Learned estimates of DFT results for real and hypothetical materials

- non-crystalline N-Ta-Zr-Fe (25 at.% Ta, 19 at.% Zr and 6 at.% Fe, balance N): ML-r²SCAN (remark: a learned potential made the glass) density 9.28 g/cm³
- MgMo₅N₁₀ (No. 1), (13̄1)-oriented surface: ML-r²SCAN surface energy γ 1.23 J/m^2
- ScInSnTe₆ (No. 2): ML-HSE high-frequency dielectric constant 13.0
- BaBiBSe₄ (No. 12): ML-r²SCAN+rVV10 effective mass of electrons 0.59 m_e